Properties predicted by machine learning for possibly hypothetical materials (not calculations).

With ML-r2SCAN+rVV10 with HSE06 band edges, we obtain for Ba_i in BaGa2GeTe5 (Pc) (in the growth that favours it most) (remark: further charges may be stable) a formation energy for E_F in the middle of the band gap of 2.77 eV.
With ML-r2SCAN, we obtain for Zr2PtN(010) (Cmcm) an E_vac − E_F of 4.25 eV.
Calculations on KMnO2 (Cmcm) with ML-r2SCAN+U yield a heat of formation of -1.92 eV/atom.
With ML-r2SCAN, we obtain for Na3(CO3)F (R-3c) a hole eff. mass of 7.5 m₀.
With ML-r2SCAN, we obtain for neutral Va_W in TiW (Amm2) (W-rich) a formation enthalpy of 3.06 eV.
Calculations on La_Hf in ferroelectric orthorhombic HfO2 with ML-r2SCAN (remark: further charges may be stable) yield a (0/1-) charge transition level above the VBM of 0.73 eV.
With ML-r2SCAN+rVV10, we obtain for amorphous Te59Ge23Ga11S7 (remark: a learned potential made the glass) a material density of 5.22 g/cm3.
Calculations on TlSc3O5 (Cmcm) with ML-r2SCAN yield an electronic contribution to the dielectric constant of 4.98.